Hf2O7Sc2(110) (C2/m, no. 12), from the bulk band edges; ML-r2SCAN; ionization potential 7.5 eV